Estimated by a model fitted to DFT

| compound | functional | remark | result |
|---|---|---|---|
| Cr(110)/Nb2O5(110) (B-type pentoxide type) | estimated r2SCAN+rVV10 | this method failed a lab check: a work of adhesion's change between two substrates | reversible work per unit area to separate the interface into two free surfaces 1.86 J/m2 |
| Cc Ga2Se3(010) on I-42d CuAlS2(101) | estimated r2SCAN+rVV10 | - | work per unit area to separate the interface into two free surfaces 0.47 J/m2 |
| I4/mmm In(101) on Pm-3m ScAl3(100) | estimated r2SCAN+rVV10 | - | work per unit area to separate the interface into two free surfaces 1.63 J/m2 |
| F-43m YNiSb(110) on I-42d CuGaSe2(110) | estimated r2SCAN+rVV10 | - | work per unit area to separate the interface into two free surfaces 1.41 J/m2 |
| Zr2Si(211) on TiN(100) | estimated r2SCAN+rVV10 | - | work per unit area to separate the interface into two free surfaces 2.34 J/m2 |
| TiW(110) [bcc (110)] on BaBiO3(10-1) | estimated r2SCAN+rVV10 | this method failed a lab check: work of separation | work per unit area to separate the interface into two free surfaces 4.25 J/m2 |
| Pm-3m NbIr3(111) on P6/mmm ThIr5(0001) | estimated r2SCAN+rVV10 | - | work per unit area to separate the interface into two free surfaces 5.76 J/m2 |
| Fm-3m LiCl(100) on P42/nmc ZrO2(100) | estimated r2SCAN+rVV10 | - | work per unit area to separate the interface into two free surfaces 1.08 J/m2 |
| Pm-3m YPd3(100) on I-4 Ni3P(110) | estimated r2SCAN+rVV10 | - | work per unit area to separate the interface into two free surfaces 2.94 J/m2 |
| Nb5Ge3(101) on Pt2Ge(11-21) | estimated r2SCAN+rVV10 | - | work per unit area to separate the interface into two free surfaces 3.84 J/m2 |
| Bi(0001)/TiAl-terminated Ti3AlN(001) (antiperovskite type) | estimated r2SCAN+rVV10 | this method has passed no lab check, and failed one on pairs that react | reversible work per unit area to separate the interface into two free surfaces 1.13 J/m2 |
| LuVO4(100) on Tl2PtCl6(111) | estimated r2SCAN+rVV10 | - | work per unit area to separate the interface into two free surfaces 0.46 J/m2 |
| Ta6S(10-1) on IrO2(100) | estimated r2SCAN+rVV10 | - | work per unit area to separate the interface into two free surfaces 5.41 J/m2 |
| Cmc21 Sr2Nb2O7(010) on I-42d CuAlSe2(101) | estimated r2SCAN+rVV10 | - | work per unit area to separate the interface into two free surfaces 0.57 J/m2 |
| NiSi(111) on NaI(110) | estimated r2SCAN+rVV10 | this method failed a lab check: work of separation | work per unit area to separate the interface into two free surfaces 0.62 J/m2 |
| Ni3P(110) on Rb2P3(111) | estimated r2SCAN+rVV10 | this method failed a lab check: work of separation | work per unit area to separate the interface into two free surfaces 1.06 J/m2 |